Estimates from a network trained on simulations for known or invented materials (not first-principles results):

With ML-r2SCAN+rVV10, we obtain for a (331)-oriented HgGeCl2F2 surface (Fm-3m) a surface energy of 0.1 J/m².
With ML-r2SCAN+rVV10, we obtain for a (110)-oriented Ni2GeSbPd4 surface (I4/mmm) a surface energy of 1.5 J/m².
Calculations on a (001)-oriented Sc6C3As surface (P21/m) with ML-r2SCAN yield a surface energy of 1.2 J/m².
With ML-r2SCAN, we obtain for a (111)-oriented Ba6Ag2Zn surface (Fmmm) a surface energy of 0.4 J/m².
With ML-r2SCAN+rVV10, we obtain for a (011)-oriented PF7 surface (Pnma) a surface energy of 0.1 J/m².
Calculations on a (110)-oriented ordered Mg0.5Zn0.5SiN2 surface (Pc) with ML-r2SCAN yield a surface energy of 2.2 J/m².
Calculations on a (100)-oriented Mn3HgTe4 surface (P-43m) with ML-r2SCAN+rVV10 yield a surface energy of 0.5 J/m².
With ML-r2SCAN, we obtain for a (213)-oriented Rh2HfAl surface (I4/mmm) a surface energy of 2.2 J/m².
With ML-r2SCAN, we obtain for a (010)-oriented MnNi3N4 surface (Pmc21) a surface energy of 1.1 J/m².
With ML-r2SCAN, we obtain for a (101)-oriented MgMnSn surface (Pnma) a surface energy of 0.8 J/m².
Calculations on the (102) surface of zinc tin nitride (ZnSnN2) (I-42d) with ML-r2SCAN yield a surface energy of 1.7 J/m².
With ML-r2SCAN, we obtain for the (100) surface of ErSc6Co15Pt (P-1) a surface energy of 2.1 J/m².
With ML-r2SCAN, we obtain for a (001)-oriented ordered PbHf0.5Ti0.5O3 surface (I4mm) a surface energy of 0.9 J/m².
Calculations on a (011)-oriented Cs2Sr3(SO4)4 surface (P21/c) with ML-r2SCAN yield a surface energy of 0.4 J/m².
Calculations on a (001)-oriented AlHf2O3 surface (Pmmn) with ML-r2SCAN+rVV10 yield a surface energy of 1.3 J/m².
Calculations on a (010)-oriented C16H10BrNO2 surface (P-1) with ML-r2SCAN+rVV10 yield a surface energy of 0.1 J/m².
With ML-r2SCAN, we obtain for a (012)-oriented La27CrRh17 surface (P1) a surface energy of 0.8 J/m².
Calculations on a (101)-oriented BaCl2F8 surface (P4/mmm) with ML-r2SCAN yield a surface energy of 0.1 J/m².
Calculations on a (110)-oriented MoCo3Al8 surface (P4/mmm) with ML-r2SCAN yield a surface energy of 1.8 J/m².
Calculations on a (331)-oriented CuRh2Sr4 surface (Fd-3m) with ML-r2SCAN yield a surface energy of 0.6 J/m².
With ML-r2SCAN, we obtain for a (210)-oriented NaB12 surface (Fm-3m) a surface energy of 1.9 J/m².
With ML-r2SCAN+rVV10, we obtain for a (110)-oriented AuSbO surface (P4/mmm) a surface energy of 0.3 J/m².
Calculations on a (001)-oriented V5GaAl2 surface (I4/mmm) with ML-r2SCAN yield a surface energy of 2.2 J/m².
Calculations on a (211)-oriented Nb6Co8Cu15 surface (Fm-3m) with ML-r2SCAN yield a surface energy of 2.3 J/m².
With ML-r2SCAN, we obtain for a (101)-oriented Li2PdH2 surface (I4/mmm) a surface energy of 0.6 J/m².
With ML-r2SCAN, we obtain for a (201)-oriented SrPd3Zn2 surface (C2/m) a surface energy of 1.1 J/m².
With ML-r2SCAN, we obtain for a (100)-oriented Sc3CdN surface (Pm-3m) a surface energy of 1.5 J/m².
Calculations on a (100)-oriented ordered W0.875Mo0.125 surface (Im-3m) with ML-r2SCAN yield a surface energy of 3.8 J/m².
Calculations on a (130)-oriented Ti3Zn3Co4Ni3Ir6 surface (Cmcm) with ML-r2SCAN yield a surface energy of 2.4 J/m².
With ML-r2SCAN+U, we obtain for a (11-20)-oriented FeIn2AlO6 surface (P31m) a surface energy of 1.4 J/m².
Calculations on the (01-12) surface of Nb3Cr6Co2C7 (P-3m1) with ML-PBEsol yield a surface energy of 2.2 J/m².
With ML-r2SCAN, we obtain for a (10-17)-oriented Ca2AuO2Cl surface (R-3m) a surface energy of 0.6 J/m².